According to ML-r²SCAN+rVV10, CaAl2S3 (C2/m) has a predicted band-gap energy of 2.1 eV. According to ML-r2SCAN, the (102) BeHgSn2P4 surface (I-42m) has an ionisation energy of 5.4 eV. According to ML-r²SCAN+rVV10 with HSE06 band edges, monolayer Sb2Te3 supported on TiN(110) (remark: this method failed a lab check) has an n-type barrier height of -0.4 eV. According to ML-r2SCAN, Rb3Ta2VN6 (Pbcm) has an ε_elec from r2SCAN of 5.6. At the ML-r²SCAN+rVV10 with HSE06 band edges level, the I_S defect in WMoS4 (P-3m1) (remark: further charges may be stable) shows a (0/+) donor level above the valence band of 1.0 eV. At the ML-r²SCAN+rVV10 level, monolayer HfSe2 supported on PtTe2 shows a work per unit area to rigidly separate the interface of 0.3 J/m2. At the ML-r2SCAN level, Ba2RuZn16 (R3m) shows a ħω_p of 3.0 eV. At the ML-r2SCAN level, the (100) LiAl7O2N6 surface (P2/m) shows a surface energy per unit area of 1.3 J/m2. According to ML-RPBE, the (301) Rh8Ge surface (I4/mmm) has a RPBE-calculated oxygen adsorption energy ΔE_O* of 0.6 eV. According to ML-r²SCAN+rVV10 with HSE06 band edges, Fd-3m YPt2(100) on F-43m CuBr(110) (remark: this method failed a lab check) has an n-type barrier height of 0.9 eV. At the ML-r²SCAN+rVV10 with HSE06 band edges level, the V_F defect in LaF3 (lanthanum(III) fluoride) (P63/m) (remark: further charges may be stable) shows a (0/+) donor level above the valence band of 7.2 eV. At the ML-r²SCAN with HSE06 band edges level, W on Nb's site in Sr2YNbO6 (P21/c) (remark: further charges may be stable) shows a (-/0) acceptor level above the valence band of 4.5 eV. At the ML-r²SCAN+U level, MgCd3Cu4F16 (P-1) shows an effective mass of a hole (m*_h) of 19 m0. According to ML-r²SCAN with HSE06 band edges, HfGa3 in contact with Si(110) (remark: this method failed a lab check) has an n-type barrier height of 0.4 eV. At the ML-r²SCAN+rVV10 level, the (11-2) Ag2SnSeS2 surface (Cc) shows a surface energy per unit area of 0.5 J/m2. At the ML-r²SCAN on a learned potential's paths level, vacancy-mediated barium self-diffusion in BaLa2O4 (Pnma) (ion charge: 2, path: the easiest) shows a diffusion energy barrier of 0.7 eV. At the ML-HSE06 + spin-orbit coupling level, the junction between GaAs0.375Sb0.625 and In0.3125Al0.6875As0.8125Sb0.1875 grown on GaAs(001) (remark: this method failed a lab check) shows a hole barrier from GaAs0.375Sb0.625 into In0.3125Al0.6875As0.8125Sb0.1875 of 0.7 eV. According to ML-DD-RSH-CAM, the C_O defect in Ag2GeO3 (silver metagermanate) (P212121) (remark: further charges may be stable) has a (-/0) acceptor level above the valence band of 1.8 eV. According to ML-r2SCAN, Na7VO6 (I4/m) has a heat of formation of -1.9 eV atom⁻¹. At the ML-r2SCAN level, lead scandium silicon oxide glass (Pb0.64Sc0.25Si0.11O1.235) (remark: a learned potential made the glass) shows a static dielectric constant ε_0 of 19. According to ML-r2SCAN, KSr3EuSn2Hg3 (R-3m) has a ħω_p of 1.3 eV. According to ML-r2SCAN, Zr in contact with diamond(110) has an interfacial energy of 2.3 J/m2. According to ML-r2SCAN, Co21Ga2B6 (Fm-3m) has a direction-averaged coefficient of linear thermal expansion (CLTE) at 300 K of 13 ppm/K. At the ML-HSE06 level, Rb5Hf2F13 (P1) shows a predicted band-gap energy of 8.3 eV.